| crystal | space group | case | theory | frequency below which heat is carried (50%) [cm-1] |
|---|---|---|---|---|
| Be2Hf7O16 | R-3 | at 300 K | ML-r2SCAN meta-GGA | 53.8 |
| Li2CaUSiO7 | Pmn21 | at 300 K | ML-r2SCAN+U | 48.9 |
| CdGeAsP | Cc | at 300 K | ML-r2SCAN meta-GGA | 31.6 |
| Al2Bi2CuO7 | R32 | at 300 K | ML-r2SCAN meta-GGA | 40.2 |
| Al2Ge2O7 | P1 | at 300 K | ML-r2SCAN meta-GGA | 71.0 |
| AlAs4CdGaSi | I-4 | at 300 K | ML-r2SCAN meta-GGA | 38.3 |
| Ca3O12S2Zn3 | Ia-3d | at 300 K | ML-r2SCAN meta-GGA | 61.5 |
| Zr2RuPdAs2 | I-42d | at 300 K | ML-r2SCAN meta-GGA | 69.4 |
| AgHfRbSe3 | Cmcm | at 300 K | ML-r2SCAN meta-GGA | 38.1 |
| Cd4S3Te | R3m | at 300 K | ML-r2SCAN+rVV10 | 34.7 |
| Bi6O12Os | P-1 | at 300 K | ML-r2SCAN meta-GGA | 33.3 |
| BaCa4Se5 | I4/mmm | at 300 K | ML-r2SCAN+rVV10 | 59.4 |
| Ca3Cs2I6In2O22 | P-1 | at 300 K | ML-r2SCAN meta-GGA | 31.4 |
| HfLu2O5 | Pnma | at 300 K | ML-r2SCAN meta-GGA | 48.0 |
| Al2BaBi2O7 | R32 | at 300 K | ML-r2SCAN meta-GGA | 41.0 |
| Bi3O12SbW2 | P1 | at 300 K | ML-r2SCAN meta-GGA | 40.1 |
| F6PdRb2 | P4_2/mnm | at 300 K | ML-r2SCAN meta-GGA | 33.1 |
| Ru2Si3 | Pbcn | at 300 K | ML-r2SCAN meta-GGA | 70.8 |
| As6K4MgSiSn2 | Ibam | at 300 K | ML-r2SCAN+rVV10 | 30.6 |
| Br6EuK3 | Fm-3m | at 300 K | ML-r2SCAN+U | 23.8 |
| Cu2SSe3SiZn | Cm | at 300 K | ML-r2SCAN meta-GGA | 32.3 |
| Ag3OSe3Ta | R3m | at 300 K | ML-r2SCAN+rVV10 | 19.1 |
| tavorite lithium vanadium fluorophosphate | - | at 300 K | ML-r2SCAN+U | 83.7 |
| NiO7S2 | P2_1/c | at 300 K | ML-r2SCAN meta-GGA | 52.2 |